| formula | space group | method | unscreened plasma frequency [eV] |
|---|---|---|---|
| Mg12RuIn6 | R-3, no. 148 | ML-r2SCAN | 4.03 |
| Sc4Ni3Si | Amm2 | ML-r2SCAN | 3.14 |